triclinic Ba6Sn2NF (P-1) / ML-r²SCAN / vibrational free energy at 1000 K: -545 meV/atom
Cu3WO6 (P31) / ML-r2SCAN+U / vibrational free energy at 1000 K: -241 meV/atom
orthorhombic Na5GeO4 (Pmn21) / ML-r2SCAN+U / vibrational free energy at 1000 K: -281 meV/atom
Mg3In3AgP8Se2 (P-4m2) / ML-r2SCAN+rVV10 / vibrational free energy at 1000 K: -350 meV/atom
B2ZnO4 (C2/m) / ML-r2SCAN+rVV10 / vibrational free energy at 1000 K: -91 meV/atom
MgGa4As4Se (R3m) / ML-r²SCAN / vibrational free energy at 1000 K: -382 meV/atom
orthorhombic SrNb3O6 (Immm) / ML-r²SCAN / vibrational free energy at 1000 K: -222 meV/atom
orthorhombic LaBe2TaN4 (Pmn21) / ML-r²SCAN / vibrational free energy at 1000 K: -164 meV/atom
monoclinic Y5LuN6 (C2/m) / ML-r²SCAN / vibrational free energy at 1000 K: -256 meV/atom
tetragonal Ru2IrO5 (P4/m) / ML-r²SCAN / vibrational free energy at 1000 K: -183 meV/atom
orthorhombic CaAl2S4 (Cccm) / ML-r2SCAN+rVV10 / vibrational free energy at 1000 K: -295 meV/atom
triclinic K2Al2Ga4Hg5As4Se9 (P-1) / ML-r²SCAN / vibrational free energy at 1000 K: -484 meV/atom
orthorhombic HoInTe2 (Pmn21) / ML-r2SCAN+rVV10 / vibrational free energy at 1000 K: -570 meV/atom
trigonal RaAl2Se4 (P321) / ML-r2SCAN+rVV10 / vibrational free energy at 1000 K: -422 meV/atom
orthorhombic La3AlO6 (Cmc21) / ML-r2SCAN+U / vibrational free energy at 1000 K: -254 meV/atom
CrO(SeO4) (P-1) / ML-r²SCAN / vibrational free energy at 1000 K: -182 meV/atom